Estimated by a model fitted to DFT

compound & theory & remark & W$_{sep}$ [J/m^2] \\
\hline
TiSe$_2$(0001) [P$\bar{3}$m1] covered by IrSi(010) [Pnma] & ML-r²SCAN+rVV10 & - & 1.11 \\
Pd$_{16}$S$_7$(110) [I$\bar{4}$3m] covered by Mo(110) [Im$\bar{3}$m] & ML-r²SCAN+rVV10 & - & 4.01 \\
InGaN$_2$(100) [Pmc2$_1$] [wurtzite (11-20)] covered by BaCO$_3$(100) [Pnma] & ML-r²SCAN+rVV10 & - & 0.82 \\
ZrSe$_3$(001) [P2$_1$/m] covered by Tc(0001) [P6$_3$/mmc] & ML-r²SCAN+rVV10 & this method failed a lab check: work of separation & 1.83 \\
Co$_3$O$_4$(100) [Fd$\bar{3}$m] covered by PtGe(001) [Pnma] & ML-r²SCAN+rVV10 & this method failed a lab check: work of separation & 2.46 \\
BaMg$_2$Sb$_2$(0001) [P$\bar{3}$m1] covered by V$_2$MoO$_8$(010) [Cmm2] & ML-r²SCAN+rVV10 & - & 1.73 \\
Fm-3m ThGe(100) on I-42d MgGeAs2(001) & ML-r²SCAN+rVV10 & this method failed a lab check: work of separation & 1.67 \\
YAlO$_3$(100) [Pnma] covered by Rb$_2$PtS$_2$(001) [Immm] & ML-r²SCAN+rVV10 & - & 0.4 \\
C2/m TaSb2(001) on R-3 Y6WO12(10-11) & ML-r²SCAN+rVV10 & this method failed a lab check: work of separation & 2.33 \\
V$_2$O$_5$(001) [P2$_1$/m] covered by Nb$_3$S$_4$(10$\bar{1}$0) [P6$_3$/m] & ML-r²SCAN+rVV10 & this method failed a lab check: work of separation & 1.65 \\
Ag$_2$SiS$_3$(001) [P2$_1$/c] covered by Mg(0001) [P6$_3$/mmc] & ML-r²SCAN+rVV10 & this method failed a lab check: work of separation & 0.71 \\
SrZnF$_4$(001) [I4$_1$/a] covered by Ni$_3$N(0001) [P6$_3$22] & ML-r²SCAN+rVV10 & this method failed a lab check: work of separation & 0.69 \\
Fm-3m Rh2P(110) on F-43m ScPdSb(110) & ML-r²SCAN+rVV10 & this method failed a lab check: work of separation & 2.46 \\
Pd(111) deposited on Ta$_2$O$_5$(111) (B-type pentoxide type) & ML-r²SCAN+rVV10 & this method failed a lab check: a work of adhesion's change between two substrates & 1.08 \\
F-43m ZnS(110) on Pnma LaFeO3(100) & ML-r²SCAN+rVV10 & - & 1.24 \\
LaSF(001) [P4/nmm] covered by Ta$_4$AlC$_3$(0001) [P6$_3$/mmc] & ML-r²SCAN+rVV10 & this method failed a lab check: work of separation & 1.98 \\
NiSi$_3$P$_4$(102) [I$\bar{4}$2m] covered by CaCN$_2$(01$\bar{1}$2) [R$\bar{3}$m] & ML-r²SCAN+rVV10 & - & 1 \\
HfSe$_3$(001) [P2$_1$/m] covered by PtSi(101) [Pnma] & ML-r²SCAN+rVV10 & this method failed a lab check: work of separation & 0.86 \\
Si$_3$N$_4$(10$\bar{1}$0) [P31c] covered by TiIr$_3$(100) [Pm$\bar{3}$m] & ML-r²SCAN+rVV10 & this method failed a lab check: work of separation & 3.51 \\
AgBr(111) [Fm$\bar{3}$m] covered by CaMg$_2$Sb$_2$(0001) [P$\bar{3}$m1] & ML-r²SCAN+rVV10 & - & 0.98 \\
RbF(100) [Fm$\bar{3}$m] covered by LaZn$_5$(0001) [P6/mmm] & ML-r²SCAN+rVV10 & this method failed a lab check: work of separation & 0.61 \\
Fm$\bar{3}$m thallium hexachloroplatinate (111) with a Fm$\bar{3}$m rubidium hexachloroplatinate (111) overlayer & ML-r²SCAN+rVV10 & - & 0.35 \\
HgF$_2$(100) [Fm$\bar{3}$m] covered by VNi$_3$(001) [I4/mmm] & ML-r²SCAN+rVV10 & this method failed a lab check: work of separation & 3.67 \\
Fm-3m Pt(110) on I4/mmm Sr3Ti2O7(001) & ML-r²SCAN+rVV10 & this method failed a lab check: work of separation & 1.9 \\
Co(110) [Fm$\bar{3}$m] covered by YbSi$_2$(11$\bar{2}$0) [P6/mmm] & ML-r²SCAN+rVV10 & - & 3.01 \\
CaHI(001) [P4/nmm] covered by SiGe(110) [F$\bar{4}$3m] & ML-r²SCAN+rVV10 & - & 0.19 \\
Y(0001) deposited on LaGaO$_3$(120) (orthorhombic perovskite type) & ML-r²SCAN+rVV10 & this method failed a lab check: a work of adhesion's change between two substrates & 2.86 \\
RuO$_2$(110) [P4$_2$/mnm] covered by VN(100) [Fm$\bar{3}$m] & ML-r²SCAN+rVV10 & - & 2.14 \\
Al$_2$O$_3$(0001) [R$\bar{3}$c] covered by Pa(110) [I4/mmm] & ML-r²SCAN+rVV10 & this method failed a lab check: work of separation & 2.23 \\
Ti$_2$C(110) [Fd$\bar{3}$m] covered by Ag$_2$F(10$\bar{1}$0) [P$\bar{3}$m1] & ML-r²SCAN+rVV10 & - & 3.93 \\
FeNi$_3$(110) [Pm$\bar{3}$m] covered by TiGa$_3$(112) [I4/mmm] & ML-r²SCAN+rVV10 & - & 4.24 \\
Pt$_2$Ge(11$\bar{2}$1) [P$\bar{6}$2m] covered by Co(100) [Fm$\bar{3}$m] & ML-r²SCAN+rVV10 & - & 3.72 \\